Estimated by a model fitted to DFT

zinc-blende ZnSe, complex formed by an Al-on-Zn substitution and an As-on-Se substitution (Al(Zn)–As(Se)) by ML-estimated DFT-HSE06 => pair binding energy for neutral defects (> 0 is attractive) 2.72 eV
monoclinic HfO₂, complex formed by a Ti-on-Hf substitution and the K interstitial (Ti(Hf)–Kᵢ) by ML-DFT-HSE06 => pair binding energy for Ti(Hf)× + Kᵢ• ⇌ (Ti(Hf)–Kᵢ)• (> 0 is attractive) 0.41 eV
monoclinic ZrHfO₄ in No. 7, complex formed by a F-on-O substitution and a Fe-on-Zr substitution (F(O)–Fe(Zr)), chemically ordered alloy by ML-predicted DFT-HSE06 => pair binding energy for F(O)• + Fe(Zr)′ ⇌ (F(O)–Fe(Zr))× (> 0 is attractive) 0.35 eV
alpha-Al₂O₃ in No. 167, complex formed by a Fe-on-Al substitution and an Y-on-Al substitution (Fe(Al)–Y(Al)) by estimated DFT-HSE06 => pair binding energy for neutral defects (> 0 is attractive) 0.17 eV